At the ML-r2SCAN level, Zr3Ti3B2N4 (Pm) shows a specific heat at constant volume at 298 K of 0.448 J g⁻¹ K⁻¹.
At the ML-r2SCAN+rVV10 level, MgSn7As9O21F19 (P21/c) shows a specific heat at constant volume at 298 K of 0.496 J g⁻¹ K⁻¹.
At the ML-r2SCAN+rVV10 level, BaSnSb2S6 (P21/c) shows a specific heat at constant volume at 298 K of 0.333 J g⁻¹ K⁻¹.
At the ML-r2SCAN level, TiOGe (Pnma, no. 62) shows a specific heat at constant volume at 298 K of 0.468 J g⁻¹ K⁻¹.
According to ML-r2SCAN, CsBO<sub>2</sub> (R-3c, no. 167) has a specific heat at constant volume at 298 K of 0.377 J g⁻¹ K⁻¹.
At the ML-r2SCAN level, KBF<sub>4</sub> (Pnma, no. 62) shows a specific heat at constant volume at 298 K of 0.867 J g⁻¹ K⁻¹.
At the ML-r2SCAN level, Ti2TaO2N (P-62m) shows a specific heat at constant volume at 298 K of 0.351 J g⁻¹ K⁻¹.
At the ML-r2SCAN+rVV10 level, VW<sub>4</sub>Te<sub>10</sub> (R3m, no. 160) shows a specific heat at constant volume at 298 K of 0.173 J g⁻¹ K⁻¹.
At the ML-r2SCAN level, SmMnSnSb<sub>2</sub>P<sub>3</sub> (P4/nmm, no. 129) shows a specific heat at constant volume at 298 K of 0.283 J g⁻¹ K⁻¹.
At the ML-r2SCAN+U level, CsV<sub>2</sub>O<sub>6</sub> (P-1, no. 2) shows a specific heat at constant volume at 298 K of 0.507 J g⁻¹ K⁻¹.
At the ML-r2SCAN level, RbNa<sub>2</sub>Ho(PO<sub>4</sub>)<sub>2</sub> (P-1, no. 2) shows a specific heat at constant volume at 298 K of 0.517 J g⁻¹ K⁻¹.
At the ML-r2SCAN level, Sc<sub>3</sub>Ga<sub>3</sub>CoO<sub>12</sub> (R-3, no. 148) shows a specific heat at constant volume at 298 K of 0.604 J g⁻¹ K⁻¹.
According to ML-r2SCAN, AgCuIn2S4 (I-4) has a specific heat at constant volume at 298 K of 0.347 J g⁻¹ K⁻¹.
According to ML-r2SCAN, FeAuF4 (P-1) has a specific heat at constant volume at 298 K of 0.392 J g⁻¹ K⁻¹.
According to ML-r2SCAN, CaB5O7F3 (Cmc21) has a specific heat at constant volume at 298 K of 0.832 J g⁻¹ K⁻¹.
According to ML-r2SCAN, Ga<sub>4</sub>CO<sub>4</sub> (Cmc2<sub>1</sub>, no. 36) has a specific heat at constant volume at 298 K of 0.465 J g⁻¹ K⁻¹.
According to ML-r2SCAN, IAuF<sub>6</sub> (P-1, no. 2) has a specific heat at constant volume at 298 K of 0.392 J g⁻¹ K⁻¹.
At the ML-r2SCAN+rVV10 level, Ag<sub>2</sub>PtF<sub>6</sub> (R-3, no. 148) shows a specific heat at constant volume at 298 K of 0.360 J g⁻¹ K⁻¹.
At the ML-r2SCAN+rVV10 level, CdSn<sub>2</sub>Cl<sub>6</sub> (C2/m, no. 12) shows a specific heat at constant volume at 298 K of 0.382 J g⁻¹ K⁻¹.
At the ML-r2SCAN level, CaZnOs2O6 (P21/c) shows a specific heat at constant volume at 298 K of 0.335 J g⁻¹ K⁻¹.
According to ML-r2SCAN, Al6ClO12 (R-3) has a specific heat at constant volume at 298 K of 0.804 J g⁻¹ K⁻¹.
At the ML-r2SCAN+rVV10 level, SrSbS<sub>4</sub> (P-1, no. 2) shows a specific heat at constant volume at 298 K of 0.402 J g⁻¹ K⁻¹.
At the ML-r2SCAN level, Zr<sub>2</sub>Cu<sub>3</sub>Ge (P6<sub>3</sub>/mmc, no. 194) shows a specific heat at constant volume at 298 K of 0.318 J g⁻¹ K⁻¹.
At the ML-r2SCAN level, Rb<sub>2</sub>Zn<sub>3</sub>(SeO<sub>3</sub>)<sub>4</sub> (C2/c, no. 15) shows a specific heat at constant volume at 298 K of 0.473 J g⁻¹ K⁻¹.
According to ML-r2SCAN+U, Y<sub>2</sub>Mg<sub>10</sub>Al<sub>3</sub>As<sub>5</sub>O<sub>30</sub> (C2, no. 5) has a specific heat at constant volume at 298 K of 0.641 J g⁻¹ K⁻¹.
According to ML-r2SCAN+rVV10, SrS<sub>2</sub>F<sub>10</sub> (C2/c, no. 15) has a specific heat at constant volume at 298 K of 0.741 J g⁻¹ K⁻¹.
According to ML-r2SCAN+U, Na<sub>2</sub>CuCl<sub>4</sub> (C2/c, no. 15) has a specific heat at constant volume at 298 K of 0.670 J g⁻¹ K⁻¹.
According to ML-r2SCAN+U, Cs<sub>3</sub>CuO<sub>3</sub> (P2<sub>1</sub>/c, no. 14) has a specific heat at constant volume at 298 K of 0.305 J g⁻¹ K⁻¹.
At the ML-r2SCAN level, RuCu3Zn4 (P4/mmm) shows a specific heat at constant volume at 298 K of 0.343 J g⁻¹ K⁻¹.
According to ML-r2SCAN, Mg<sub>3</sub>O<sub>2</sub>(SO<sub>4</sub>) (Cmc2<sub>1</sub>, no. 36) has a specific heat at constant volume at 298 K of 0.835 J g⁻¹ K⁻¹.
According to ML-r2SCAN+U, Ca5Y4Co2O18 (P-4) has a specific heat at constant volume at 298 K of 0.608 J g⁻¹ K⁻¹.
At the ML-r2SCAN level, ScFe<sub>2</sub>Cu<sub>9</sub>GeS<sub>11</sub> (P-4m2, no. 115) shows a specific heat at constant volume at 298 K of 0.474 J g⁻¹ K⁻¹.